Surrogate-model predictions for known or invented materials (not calculations):

amorphous gallium-iron (80 at.% Ga and 20 at.% Fe)
functional: ML-r2SCAN
remark: a learned potential made the glass
ρ: 6.7 g/cc

Fm-3m PbF2(111) on C2/c GdNbO4(010)
functional: ML-r2SCAN+rVV10 with HSE06 band edges
remark: 4f levels left out
valence-band edge of PbF2 above that of GdNbO4: 0.2 eV

bilayer of SeSb2S4
functional: ML-r2SCAN+rVV10
remark: this method failed a lab check
work of separation W_sep: 0.29 J/m²

La3Mg32Mn12Ni4Bi (space group Cmcm, no. 63)
functional: ML-r2SCAN
direction-averaged coefficient of linear thermal expansion (CLTE) at 300 K: 18 ×10⁻⁶ K⁻¹

TiSnO4 (space group Cmmm, no. 65), Ta_Ti
functional: an ML model of the study of a defect (r2SCAN, against HSE06's band edges)
remark: further charges may be stable
defect formation energy at mid-gap under the most favorable growth conditions: -1.0 eV

Sc6HfSe8 (space group P4332, no. 212)
functional: ML-HSE06
predicted bandgap: 0.0 eV

bilayer of Li2WS4
functional: ML-r2SCAN+rVV10
remark: this method failed a lab check
work of separation W_sep: 0.18 J/m²

Ba6Ni2In (space group Immm, no. 71)
functional: ML-r2SCAN
bulk modulus K: 16 GPa